Machine-learning estimates for known or invented materials

RbNaNp2S4 (space group Cmcm, No. 63) by ML-r2SCAN meta-GGA → energy separation to the next valence band of the same spin 0.015 eV
Ca7CdFe8Bi8O32 (space group P21/m, No. 11) by ML-r2SCAN+U → energy separation to the next valence band of the same spin 0.022 eV
Cs2CaMnF6 (space group Fm-3m) by ML-r2SCAN+U → energy separation to the next valence band of the same spin 0.001 eV
NiMn3(PO4)4 (space group Pm, No. 6) by ML-r2SCAN+U → energy separation to the next valence band of the same spin 0.302 eV
SnV2O5 (space group C2/c, No. 15) by ML-r2SCAN+U → energy separation to the next valence band of the same spin 0.010 eV
Rb2IrCl2F4 (space group C2/m) by ML-r2SCAN meta-GGA → energy separation to the next valence band of the same spin 0.041 eV
Be3Fe2SnF12 (space group P1, No. 1) by ML-r2SCAN+U+rVV10 → energy separation to the next valence band of the same spin 1.245 eV
SnMnCl6 (space group P-31c, No. 163) by ML-r2SCAN+U → energy separation to the next valence band of the same spin 0.001 eV
SrCr2(CO3)4 (space group P2/m) by ML-r2SCAN+U → energy separation to the next valence band of the same spin 0.017 eV
LaIn2CrS6 (space group R3, No. 146) by ML-r2SCAN meta-GGA → energy separation to the next valence band of the same spin 0.012 eV
SrCoTaO6 (space group C2, No. 5) by ML-r2SCAN+U → energy separation to the next valence band of the same spin 0.117 eV
MgNi2Al3Sb(PO4)6 (space group P1) by ML-r2SCAN+U → energy separation to the next valence band of the same spin 0.650 eV
LiMn3(HPO4)2(PO4) (space group C2/c, No. 15) by ML-r2SCAN+U → energy separation to the next valence band of the same spin 0.016 eV
MnGaF5 (space group Immm, No. 71) by ML-r2SCAN+U → energy separation to the next valence band of the same spin 0.762 eV
KNaOsCl6 (space group P312) by ML-r2SCAN+rVV10 → energy separation to the next valence band of the same spin 0.606 eV
Cu3Cr3Sn2O16 (space group P1) by ML-r2SCAN+U → energy separation to the next valence band of the same spin 0.099 eV
LiCoGeSe4 (space group Imma) by ML-r2SCAN meta-GGA → energy separation to the next valence band of the same spin 0.005 eV
KCaReCl6 (space group P-31c, No. 163) by ML-r2SCAN+U+rVV10 → energy separation to the next valence band of the same spin 0.000 eV
CsBa2NpCl6 (space group R3, No. 146) by ML-r2SCAN+rVV10 → energy separation to the next valence band of the same spin 0.041 eV
CsK3Cu16P12O48 (space group P-1, No. 2) by ML-r2SCAN meta-GGA → energy separation to the next valence band of the same spin 0.010 eV
La7CoTeAu2Br18 (space group R-3) by ML-r2SCAN+rVV10 → energy separation to the next valence band of the same spin 0.015 eV
SrMn2F6 (space group Pbcn, No. 60) by ML-r2SCAN+U → energy separation to the next valence band of the same spin 0.004 eV
manganese fluorotitanate (space group C2, No. 5) by ML-r2SCAN+U → energy separation to the next valence band of the same spin 0.107 eV
SrMgMn6Cl16 (space group R-3m) by ML-r2SCAN+U+rVV10 → energy separation to the next valence band of the same spin 0.005 eV